In₂Ni₂Sc (space group P3̄m1, no. 164) / ML-r2SCAN / K_0: 109 GPa
Rh₂Y₆Zn (space group Immm, no. 71) / ML-r2SCAN / K_0: 62 GPa
Pd₃Y₂Zr (space group P3̄m1, no. 164) / ML-r2SCAN / K_0: 108 GPa
Bi₂Cs₂Sn (space group Ibam, no. 72) / ML-r2SCAN+rVV10 / K_0: 13 GPa